Crystal, Method, Remark, Conduction-edge offset (barrier for electrons) [eV]
interface between Hf0.9P0.1O2.05 and SiGe3, ML-r2SCAN with hybrid band edges, a learned potential made the glass; this method failed a lab check, 2.53
interface between Al0.8Ca0.2O1.4 and 4H-SiC, ML-r2SCAN with hybrid band edges, a learned potential made the glass; this method failed a lab check, 0.87
amorphous Ta0.7Ca0.3O1.25N0.53 on monolayer WSe2, ML-r2SCAN with hybrid band edges, a learned potential made the glass; this method failed a lab check, 0.87
interface between HfO2 and Ge, "ML-r2SCAN with hybrid band edges, after melting in r2SCAN", this method failed a lab check, 2.69
interface between Mg0.6Ti0.4Te1.4 and GaN, ML-r2SCAN with hybrid band edges, a learned potential made the glass; this method failed a lab check, 1.03
interface between TaO2.14N0.24 and InP, ML-r2SCAN with hybrid band edges, a learned potential made the glass; this method failed a lab check, 1.66
amorphous La0.7Tl0.3O1.5 on InGaAs2, ML-r2SCAN with hybrid band edges, a learned potential made the glass; this method failed a lab check, 1.79
amorphous Zr0.7Sr0.3O1.7 on monolayer MoSe2, ML-r2SCAN with hybrid band edges, a learned potential made the glass; this method failed a lab check, 2.63
interface between Hf0.8Sc0.2O1.9 and Si, "ML-r2SCAN with hybrid band edges, after melting in r2SCAN", this method failed a lab check, 1.53
interface between Al0.5Si0.5S1.5N0.17 and AlGaAs2, ML-r2SCAN with hybrid band edges, a learned potential made the glass; this method failed a lab check, 1.43
interface between Zr0.8Mg0.2O1.54N0.17 and monolayer MoTe2, ML-r2SCAN with hybrid band edges, a learned potential made the glass; this method failed a lab check, 1.66
interface between PScO3 and GaN, ML-r2SCAN with hybrid band edges, a learned potential made the glass; this method failed a lab check, 3.33
interface between Ti3N4 and 4H-SiC, ML-r2SCAN with hybrid band edges, a learned potential made the glass; this method failed a lab check, -0.77
amorphous La0.7Er0.3O1.5 on GaAs, ML-r2SCAN with hybrid band edges, a learned potential made the glass; this method failed a lab check; 4f levels left out, 1.91
amorphous Al0.9Ga0.1O0.6N0.6 on Si, ML-r2SCAN with hybrid band edges, a learned potential made the glass; this method failed a lab check, 0.89
amorphous Be0.5Hf0.5O0.91N0.39 on Ga2AsP, ML-r2SCAN with hybrid band edges, a learned potential made the glass; this method failed a lab check, 1.43